Approximate values from a learned model for known or invented materials (not first-principles results):

compound & space group & case & theory & formation energy E$_f$ [eV] \\
\hline
Bi3Ge3O11 & Pn-3 & neutral O vacancy, O-rich & ML-DFT (r2SCAN) & -0.1 \\
Ba3RaAs2O9 & Pmc21 & neutral Ba vacancy, Ba-rich & ML-DFT (r2SCAN) & 9.6 \\
Sr-Pt-Zn compound Sr$_2$PtZn & #160 & neutral Zn vacancy ($\mathrm{V_{Zn}}$), under zinc-rich conditions & ML-DFT (r2SCAN) & 1.0 \\
hafnium cobalt silicide HfCo$_2$Si$_2$ & #139 & neutral Hf vacancy ($\mathrm{V_{Hf}}$), under hafnium-rich conditions & ML-DFT (r2SCAN) & 4.1 \\